Estimates for ideal, clean interfaces

cubic TbMg(100) deposited on trigonal Mg3Sb2(0001) | ML-predicted r2SCAN+rVV10 (remark: this method failed a lab check: work of separation) | work of separation 1.77 J/m²
orthorhombic Gd3NbO7(010) deposited on orthorhombic MgGeN2(010) | ML-predicted r2SCAN+rVV10 | work of separation 1.2 J/m²
C2/m TaSb2(001) on Immm Na2PtO2(001) | ML-predicted r2SCAN+rVV10 (remark: this method failed a lab check: work of separation) | work of separation 1.03 J/m²
trigonal Ti3O(0001) deposited on hexagonal BeO(0001)A | ML-predicted r2SCAN+rVV10 (remark: this method failed a lab check: work of separation) | work of separation 3.59 J/m²
orthorhombic AuSn4(001) deposited on hexagonal AuSn(0001) | ML-predicted r2SCAN+rVV10 | work of separation 1.67 J/m²
cubic HfMo2(110) deposited on tetragonal Y2BiO2(101) | ML-predicted r2SCAN+rVV10 | work of separation 2.57 J/m²
cubic HoRh(110) deposited on orthorhombic Si2N2O(100) | ML-predicted r2SCAN+rVV10 (remark: this method failed a lab check: work of separation) | work of separation 3.43 J/m²
hexagonal Pt2B(10-10) deposited on cubic Ag(111) | ML-predicted r2SCAN+rVV10 | work of separation 2.44 J/m²
Fm-3m Ca(111) on Pm-3n Mo3Si(111) | ML-predicted r2SCAN+rVV10 | work of separation 2.53 J/m²
hexagonal PtSb(10-11) deposited on trigonal PtTe2(0001) | ML-predicted r2SCAN+rVV10 | work of separation 0.96 J/m²
orthorhombic CrB4(001) deposited on cubic VTc(110) | ML-predicted r2SCAN+rVV10 | work of separation 5.24 J/m²
cubic YAg(111) deposited on cubic Al(111) | ML-predicted r2SCAN+rVV10 | work of separation 2.19 J/m²